Surrogate-model predictions

ML-HSE06 predicts that a vacancy of Hf next to interstitial Cr in monoclinic HfO2 has an equilibrium binding energy at the host's own trapped hole's level of 1.48 eV.